lithium strontium niobium nitride Li₃Sr₂NbN₄ [C2/c] | ML-r2SCAN | vibrational Helmholtz energy A_vib at 50 K: 64.1 meV atom⁻¹
GeSe2I6 [R3] | ML-r²SCAN+rVV10 | vibrational Helmholtz energy A_vib at 50 K: 14.6 meV atom⁻¹